Predictions of a model fitted to DFT (not simulated directly):

With ML-r2SCAN meta-GGA, we obtain for ZrTi<sub>2</sub>H (space group P-3, no. 147) a formation energy per atom of -0.2 eV/atom.
With ML-r2SCAN meta-GGA, we obtain for LaNb6Sn5 (space group R-3m) (remark: without LO-TO splitting) a highest optical phonon frequency at Γ of 258 1/cm.
With ML-r²SCAN with HSE06's shift, we obtain for amorphous Al77Hf23 oxynitride with 25% N (remark: a learned potential made the glass; this method failed a lab check) an estimated Tauc optical gap of 4.5 eV.
With ML-HSE06 hybrid DFT, we obtain for AgCuMgSiTe3Se (space group Pc) an estimated electronic band gap of 1.9 eV.
Calculations on a (10-13) slab of La<sub>2</sub>AlRu<sub>3</sub> (space group P3m1, no. 156) with ML-r2SCAN meta-GGA yield an E<sub>surf</sub> of 1.2 J/m^2.
Calculations on GaS monolayer/graphite with ML-r²SCAN+rVV10 yield a rigid work of separation of 0.3 J/m^2.
Calculations on a (010) slab of Cs<sub>2</sub>RbLa<sub>2</sub>NbV<sub>2</sub>O<sub>12</sub> (space group C2/c, no. 15) with ML-DFT (PBEsol) yield an ionization energy of 4.6 eV.
Calculations on In0.625Ga0.375As0.375P0.625/In0.375Al0.625As0.875Sb0.125 on In0.125Al0.875Sb(001) with ML-HSE06 with spin–orbit coupling (remark: this method failed a lab check) yield a valence band lineup (In<sub>0.625</sub>Ga<sub>0.375</sub>As<sub>0.375</sub>P<sub>0.625</sub> measured from In<sub>0.375</sub>Al<sub>0.625</sub>As<sub>0.875</sub>Sb<sub>0.125</sub>) of 0.0 eV.